Learned estimates of DFT results

RbCdBr3 (P63/mmc) | ML-r2SCAN and r2SCAN+rVV10 | electronic permittivity: 3.3
NpAgKS3 (Cmcm) | ML-r2SCAN+rVV10 (remark: without LO-TO splitting) | highest zone-center phonon frequency: 305 cm⁻¹
SnGaCr (P3_212) | ML-r²SCAN | shear modulus: 48 GPa
Al3Sc on amorphous HfO2 | ML-r²SCAN (remark: a learned potential made the glass; this method failed a lab check) | effective work function: 3.5 eV
PdRb2O3 (P6_3/mcm) | ML-r²SCAN | mean electron effective mass: 3 electron masses
Cr2Mg3O6 (C2/m) | ML-r2SCAN+U | shear modulus: 109 GPa
Ge(100)–PdGe interface | ML-r2SCAN with HSE06 band edges (remark: this method failed a lab check) | electron barrier: 0.7 eV
N-terminated diamond(100)–ZrNi2Si2 interface | ML-r²SCAN | interface energy: 2.5 J/m²
AlP/Al0.0625Ga0.9375As0.1875P0.8125, (001) orientation, at the in-plane lattice constant of GaAs | ML-HSE06 with spin–orbit coupling (remark: this method failed a lab check) | electron barrier from the first layer into the second: 0.4 eV
Lu2GeO5 (P2_1/c), neutral vacancy on the germanium sublattice, under germanium-rich conditions | ML-r²SCAN | formation energy: 8.8 eV
C11H11ClN2O2S (02-3) (P-1), from the bulk band edges | ML-r²SCAN | ionization potential: 5.7 eV
OsHf5Sb2 (103) (I4/mcm) | ML-r²SCAN | surface energy: 1.5 J/m²
amorphous chromium-silicon-nitrogen (71 at.% Cr, 16 at.% Si and 13 at.% N, 3.011 g/cm3) | ML-r2SCAN+rVV10 (remark: a learned potential made the glass) | formation energy: 0.2 eV/atom
Al3Sc(111) on Ta-ended Ta2B(001) (CuAl2 structure) | ML-r2SCAN+rVV10 (remark: this method failed a lab check) | work of separation: 3.8 J/m²
CdS(000-1)–Y5Sn3 interface | ML-r2SCAN with HSE06 band edges (remark: this method failed a lab check) | electron barrier: 0.0 eV
Zn0.6875Cd0.3125Se/MgS, (110) orientation, at the in-plane lattice constant of InP | ML-HSE06 with spin–orbit coupling (remark: this method failed a lab check) | hole barrier from the first layer into the second: 1.4 eV
SnZnTi4N2 (P-6m2) | ML-r²SCAN | formation energy: -1.2 eV per atom
amorphous SiO2/HfO2 interface modified by an oxide layer of 75 at.% Ag and 25 at.% Rb on a cation basis | ML-r²SCAN (remark: a learned potential made the glass; this method failed a lab check; the HfO2 is largely crystalline) | threshold shift: -1.29 V
amorphous Sb56Ti44 oxynitride with 26% N | an ML model of a learned potential | density: 5.0 g/cm³
amorphous In19.5La11.4Zn11.4O57.7 | ML-r2SCAN+rVV10 (remark: a learned potential made the glass) | Young's modulus: 91 GPa
ScPt3(110)/BaHfN2(001) interface | ML-r2SCAN+rVV10 with HSE06 band edges (remark: this method failed a lab check) | electron barrier: 0.5 eV
Sn6NiY2 (Cmmm) | ML-r²SCAN | formation energy: -0.5 eV per atom
Si(100)–CoAl interface, with Sb segregation | ML-r2SCAN with HSE06 band edges (remark: this method failed a lab check) | electron barrier: 0.4 eV
Ir2Y2Sr (I4/mmm) | ML-PBEsol with spin–orbit coupling | resistivity at 300 K: 32 μΩ cm
amorphous SiO2/HfO2 with an oxide layer of 75% Sn and 25% Al | ML-r²SCAN (remark: a learned potential made the glass; this method failed a lab check; the HfO2 is largely crystalline) | threshold shift: 0.02 V
Nb5N6(0001) on top of MgSiN2(010) | ML-r2SCAN+rVV10 (remark: this method failed a lab check) | work of separation: 2.2 J/m²
Mg(0001)–MgTiO3(10−14) interface | ML-r2SCAN+rVV10 with HSE06 band edges | electron barrier: 0.6 eV
Np4Al3 (Pnma) | ML-r²SCAN | shear modulus: 38 GPa
Sn2Tl2BaF10 (Pbcm) | ML-HSE06 | estimated band gap: 4.8 eV
amorphous palladium-boron-carbon (21 at.% Pd, 69 at.% B and 10 at.% C, 2.195 g/cm3) | ML-r2SCAN+rVV10 (remark: a learned potential made the glass) | Young's modulus: 198 GPa
MoHfO4 (I4_1/a) | ML-r2SCAN+U and HSE06 | electronic permittivity: 5.7
Mo2AlNbTiS8 (P-1) | ML-GW (G0W0 from r2SCAN) | estimated band gap: 0.7 eV